Task: estimate the ML model of a learned potential result for Si$_{0.65}$Mg$_{0.19}$Sr$_{0.16}$O$_{x}$N$_{y}$ glass (N/(N+O) = 0.05).
Answer: ρ 2.83 g cm⁻³

Q: What does an ML model of a learned potential give for Si$_{0.52}$Sr$_{0.26}$La$_{0.22}$O$_{x}$N$_{y}$ glass (N/(N+O) = 0.32)?
A: The ρ is 4.17 g cm⁻³.

Task: estimate the ML model of a learned potential result for Ge$_{9}$S$_{27}$Sb$_{30}$Si$_{10}$Te$_{24}$ glass.
Answer: ρ 4.47 g cm⁻³

Q: What does an ML model of a learned potential give for amorphous Si82Al13Ta5 oxide?
A: The ρ is 2.47 g cm⁻³.

Task: estimate the ML model of a learned potential result for As$_{27}$Ge$_{43}$Se$_{19}$Te$_{11}$ glass.
Answer: ρ 4.88 g cm⁻³

Task: estimate the ML model of a learned potential result for amorphous Sb76Mg20La4 oxynitride with 36% N.
Answer: ρ 5.00 g cm⁻³

Q: What does an ML model of a learned potential give for Si$_{0.86}$Ta$_{0.09}$Y$_{0.05}$O$_{2.02}$ glass?
A: The ρ is 2.75 g cm⁻³.

Q: What does an ML model of a learned potential give for amorphous As31Ba12Te44Sb13?
A: The ρ is 5.44 g cm⁻³.

Task: estimate the ML model of a learned potential result for As$_{17}$Ge$_{13}$Se$_{45}$Te$_{25}$ glass.
Answer: ρ 4.54 g cm⁻³

Task: estimate the ML model of a learned potential result for amorphous Si97Sr3 oxide.
Answer: ρ 2.25 g cm⁻³

Task: estimate the ML model of a learned potential result for Si$_{0.48}$Al$_{0.28}$Ta$_{0.24}$O$_{x}$N$_{y}$ glass (N/(N+O) = 0.15).
Answer: ρ 3.86 g cm⁻³

Q: What does an ML model of a learned potential give for Si$_{0.63}$Ta$_{0.19}$Al$_{0.18}$O$_{2.005}$ glass?
A: The ρ is 3.18 g cm⁻³.

Task: estimate the ML model of a learned potential result for Si$_{0.79}$Ta$_{0.21}$O$_{2.105}$ glass.
Answer: ρ 3.22 g cm⁻³

Task: estimate the ML model of a learned potential result for Ge$_{37}$Sb$_{15}$Se$_{40}$Si$_{8}$ glass.
Answer: ρ 4.63 g cm⁻³

Q: What does an ML model of a learned potential give for As$_{7}$Ge$_{5}$Se$_{26}$Te$_{62}$ glass?
A: The ρ is 5.27 g cm⁻³.

Q: What does an ML model of a learned potential give for As$_{7}$Ge$_{20}$S$_{37}$Si$_{21}$Te$_{15}$ glass?
A: The ρ is 3.09 g cm⁻³.